* cubic Y2O3 (Ia-3), sulfur at the oxygen position (SO): ML-HSE06 hybrid DFT (remark: further charges may be stable) trap level E_t − E_v (+1/0) 1.37 eV